In place of calculations or measurements, all entries below give a machine-learned model's estimate of what the named method would yield. Some random noise has been added.

Going by ML-predicted DFT (r2SCAN), the segregation energy (negative when the best interface site is more stable than a site inside the semiconductor) for an interface between WSi<sub>2</sub> and Si (001) containing a single aluminum interstitial (remark: an idealized interface) should be about -2.58 eV.
[ML-predicted DFT (r2SCAN)] The segregation energy (energy change on moving the dopant from inside the semiconductor to its most stable interface site) for interstitial chlorine at the plane of contact between Zn and Si (001) (remark: an idealized interface) is -4.27 eV.
Evaluating the segregation energy (energy change on moving the dopant from inside the semiconductor to its most stable interface site) for an extra zinc atom between lattice sites at the interface between a-AlO<sub>1.29</sub>N<sub>0.14</sub> and Si (001) (remark: an idealized interface; a learned potential made the glass) with ML-predicted DFT (r2SCAN) gives about -0.85 eV.
Density functional theory with ML-predicted DFT (r2SCAN) puts the bulk-to-interface transfer energy (dopant energy at the best interface site minus that in the semiconductor) for the NbPtSi (relaxed from COD 1522281)/Si (001) heterointerface hosting the W_i defect (remark: an idealized interface) at about -2.3 eV.
With the ML-predicted DFT (r2SCAN) functional, the bulk-to-interface segregation energy for the C_Si substitutional defect placed at the Y<sub>3</sub>Au<sub>2</sub>-on-Si (001) interface (remark: an idealized interface) works out to -1.53 eV.
If you need the interface segregation energy (lowest-energy interface site minus semiconductor bulk site) for indium substituting for Si at the SiGe (001) face beneath a layer of V<sub>3</sub>Si (remark: an idealized interface), ML-predicted DFT (r2SCAN) gives -0.9 eV.
Result for one arsenic atom in place of a host Si atom sitting between the Be film and the Si (110) surface (remark: an idealized interface), ML-predicted DFT (r2SCAN) level, segregation energy (minimum dopant energy over interface sites minus its energy within the semiconductor): -0.6 eV.
In this work, the separation energy per unit area (after relaxation, impurity kept on the side that minimizes the energy) for a film of Nb (110) on Ta<sub>2</sub>C (0001) with 6.6 atoms of chromium per square nanometre at the interface (remark: not checked against measurements) at the ML-predicted DFT (r2SCAN) level is 3.93 J/m^2.
In this work, the solute segregation energy (energy with the dopant at its preferred interface site less that with it in the semiconductor) for Mo<sub>3</sub>Si (A15) on Ge (110) with sulfur at a site normally held by Ge at the interface (remark: an idealized interface) at the ML-predicted DFT (r2SCAN) level is -3.1 eV.
For a substitutional Se impurity at the Ge site paired with a substitutional Pt impurity at the Si site in zinc-blende Si₀.₅Ge₀.₅ (F4̄3m, alloy in an ordered configuration), ML-predicted hybrid DFT (HSE06) gives the pairing energy (energy cost of separating the pair) for neutral pair from neutral constituents as 2.03 eV.
The value we adopt for the ML-predicted DFT (r2SCAN) segregation energy (minimum dopant energy over interface sites minus its energy within the semiconductor) of the Be_Si substitutional defect at the interface of CoSi on Si (110) (remark: an idealized interface) is -2.14 eV.
The ML-predicted hybrid DFT (HSE06) value of the association energy (neutral defects, energy released on pairing) for the Na(i)–Cr(Mo) center in molybdenite (MoS2) (No. 194) is 0.81 eV.
Our ML-predicted DFT (r2SCAN) estimate of the bulk-to-interface transfer energy (dopant energy at the best interface site minus that in the semiconductor) for the a-Mg<sub>0.8</sub>Al<sub>0.2</sub>O<sub>1.1</sub>/Si (001) interface with tin substituting for Si (remark: an idealized interface; a learned potential made the glass) is -0.2 eV.
Based on ML-predicted DFT (r2SCAN), the segregation energy (dopant energy at the best interface site minus that inside the semiconductor) for an extra tungsten atom between lattice sites where Mo<sub>3</sub>Ge (A15) meets Ge (111) (remark: an idealized interface) is estimated at -3.0 eV.
